Crystal & Symmetry & Theory & Remark & Result \\
\hline
triclinic MgGa$_{4}$Sn & P$\bar{1}$ & ML-PBEsol + SOC & - & intrinsic resistivity at 300 K 24.7 μΩ·cm \\
Re/6H-SiC(0001) stack & - & ML-r2SCAN meta-GGA & - & interface energy 1.92 J/m2 \\
CuS$_{2}$(100) [Pa$\bar{3}$] on a Ba$_{2}$ZrO$_{4}$(110) [I4/mmm] substrate & - & ML-r2SCAN+rVV10 & this method failed a lab check & interface separation energy 0.71 J/m2 \\
ErPt2 on H-terminated diamond(001) & - & ML-r2SCAN with HSE06 band edges & this method failed a lab check; 4f levels left out & n-SBH 4.04 eV \\
In$_{0.375}$Al$_{0.1875}$Ga$_{0.4375}$As/Hg$_{0.5}$Mg$_{0.5}$Se on InP(001) & - & ML-HSE06 + SOC & this method failed a lab check & conduction band step from In$_{0.375}$Al$_{0.1875}$Ga$_{0.4375}$As to Hg$_{0.5}$Mg$_{0.5}$Se -0.32 eV \\
VIn2GaO7 & I41md & ML-HSE06 hybrid DFT & - & ε$_{∞}$ 4.79 \\
N3O8 & P6/mmm & ML-r2SCAN meta-GGA & - & bulk modulus 17.6 GPa \\
amorphous SiO$_{2}$/HfO$_{2}$ stack with an oxide layer whose cations are 75% gallium and 25% thorium & - & ML-r2SCAN meta-GGA & a learned potential made the glass; this method failed a lab check; the HfO2 is largely crystalline & ΔV$_{T}$ 0.017 V \\